Properties predicted by machine learning for materials that may not exist:

| Formula | Symmetry | Theory | Estimated energy gap [eV] |
|---|---|---|---|
| La2Mg4In11As4Ir3 | P21/m | ML-DFT-r2SCAN | 0.00 |